Machine-learning estimates, not calculations

We ran estimated HSE06 hybrid DFT on interstitial oxygen neighboring a vacant hafnium site in monoclinic HfO2 [No. 14] and found that its E_bind for (Va(Hf)-O(i))[+] from Va(Hf)[0] + O(i)[+] (positive if bound) is 2.09 eV.
We ran surrogate HSE06 hybrid DFT on substitutional nitrogen on the oxygen site neighboring substitutional indium on the lanthanum site in rhombohedral perovskite LaAlO3 and found that its E_bind for (In(La)-N(O))[−] from In(La)[0] + N(O)[−] (positive if bound) is 0.23 eV.
We ran surrogate HSE06 hybrid DFT on Cd on Zr's site next to Sn on Zr's site in monoclinic ZrO2 [P21/c] (remark: shallow levels aren't counted) and found that its transition level ε(0/2−) measured from the VBM is 1.22 eV.
When interstitial molybdenum neighboring substitutional rhenium on the molybdenum site in 2H-MoS2 [No. 194] is calculated with ML-predicted HSE06 hybrid DFT, the E_bind for (Re(Mo)-Mo(i))[2+] from Re(Mo)[+] + Mo(i)[+] (positive if bound) is 0.21 eV.